# ML estimates for real and hypothetical materials

At the ML-HSE06 on a learned potential's paths level, interstitial La (La$_{\mathrm{i}}$) diffusion in La$_3$YSe$_6$ (#148) (ion charge: 3, path: the easiest) shows a migration barrier of 1.26 eV.

At the ML-r2SCAN on a learned potential's paths level, interstitial K (K$_{\mathrm{i}}$) diffusion in K$_2$HfTeO$_6$ (#225) (ion charge: 2, path: the easiest) shows a migration barrier of 0.48 eV.